Yes — the room-temperature ML-estimated transverse sound velocity of Cd2CI is 2.03 mm/μs.